Values estimated by a neural network for known or invented materials (not first-principles results):

ML-r²SCAN+rVV10 run on C13H18N2O4 (space group #9) (remark: without LO-TO splitting) finished: highest zone-center phonon frequency = 3273 cm⁻¹
ML-r²SCAN run on TiMnB3 (space group P3) (remark: without LO-TO splitting) finished: highest zone-center phonon frequency = 867 cm⁻¹
ML-r²SCAN+rVV10 run on CaLa6Mg6SnTe17 (space group P-1) (remark: without LO-TO splitting) finished: highest zone-center phonon frequency = 239 cm⁻¹
ML-r²SCAN run on Mg(OH)2 (magnesium dihydroxide) (space group #14) (remark: without LO-TO splitting) finished: highest zone-center phonon frequency = 3775 cm⁻¹
ML-r²SCAN+U run on CsMoTcO7 (space group #14) (remark: without LO-TO splitting) finished: highest zone-center phonon frequency = 1007 cm⁻¹
ML-r²SCAN run on AuCrSiSe3 (space group Cmcm) (remark: without LO-TO splitting) finished: highest zone-center phonon frequency = 398 cm⁻¹
ML-r²SCAN+rVV10 run on HfSiS4 (space group #10) (remark: without LO-TO splitting) finished: highest zone-center phonon frequency = 484 cm⁻¹
ML-r²SCAN run on Cu2HfTe2P (space group P-1) (remark: without LO-TO splitting) finished: highest zone-center phonon frequency = 350 cm⁻¹
ML-r²SCANh run on La2SrMoO6 (space group #14) (remark: without LO-TO splitting) finished: highest zone-center phonon frequency = 667 cm⁻¹
ML-r²SCAN run on LiPt3 (space group #65) (remark: without LO-TO splitting) finished: highest zone-center phonon frequency = 289 cm⁻¹
ML-r²SCAN+rVV10 run on CrAsSe4 (space group #47) (remark: without LO-TO splitting) finished: highest zone-center phonon frequency = 285 cm⁻¹
ML-r²SCAN run on Ru2GaP (space group #123) (remark: without LO-TO splitting) finished: highest zone-center phonon frequency = 298 cm⁻¹
ML-r²SCAN run on RbF·H2O (space group Pmma) (remark: without LO-TO splitting) finished: highest zone-center phonon frequency = 3587 cm⁻¹
ML-r²SCAN+rVV10 run on Lu2MnO4 (space group P-4m2) (remark: without LO-TO splitting) finished: highest zone-center phonon frequency = 609 cm⁻¹
ML-r²SCAN run on ScSnF7 (space group #85) (remark: without LO-TO splitting) finished: highest zone-center phonon frequency = 655 cm⁻¹
ML-r²SCAN run on LuZn8Co15Hg2S34 (space group R3m) (remark: without LO-TO splitting) finished: highest zone-center phonon frequency = 419 cm⁻¹
ML-r²SCAN+rVV10 run on CsAgS (space group #62) (remark: without LO-TO splitting) finished: highest zone-center phonon frequency = 344 cm⁻¹
ML-r²SCAN run on Li3BiO4 (space group #62) (remark: without LO-TO splitting) finished: highest zone-center phonon frequency = 674 cm⁻¹
ML-r²SCAN+rVV10 run on Cs3Rb3Sb2As9P6 (space group #15) (remark: without LO-TO splitting) finished: highest zone-center phonon frequency = 429 cm⁻¹
ML-r²SCAN run on Ba2PtO4 (space group I4/mmm) (remark: without LO-TO splitting) finished: highest zone-center phonon frequency = 559 cm⁻¹
ML-r²SCAN+rVV10 run on SrLaCuTe3 (space group #62) (remark: without LO-TO splitting) finished: highest zone-center phonon frequency = 162 cm⁻¹
ML-r²SCAN run on ScAsS3 (space group #148) (remark: without LO-TO splitting) finished: highest zone-center phonon frequency = 369 cm⁻¹
ML-r²SCAN run on lithiotantite (LiTa3O8) (remark: without LO-TO splitting) finished: highest zone-center phonon frequency = 934 cm⁻¹
ML-r²SCAN run on W15O42(PO4)2 (space group #148) (remark: without LO-TO splitting) finished: highest zone-center phonon frequency = 1219 cm⁻¹